Estimates for ideal, clean interfaces

ML-r²SCAN+rVV10 run on hexagonal LaZn5(10-10) deposited on orthorhombic V2B3(010) finished: work of separation W_sep = 3.75 J/m2
ML-r²SCAN+rVV10 run on cubic ZrB12(100) deposited on monoclinic NbTe2(10-1) finished: work of separation W_sep = 0.63 J/m2